Properties predicted by machine learning for possibly hypothetical materials (not simulated directly).

ML-r2SCAN run on LiS2W (R-3m, rhombohedral) finished: shear modulus = 50 GPa
ML-r2SCAN run on H in Al at 850 K finished: free energy of segregation to grain boundaries = -0.18 eV